At the ML-r²SCAN shifted to the HSE06 gap level, the cesium indium oxide CsInO2 (space group #194) shows a constringence of 26.
According to ML-r²SCAN+U+rVV10 shifted to the HSE06 gap, C4H8ScO5 (space group #15) has a constringence of 59.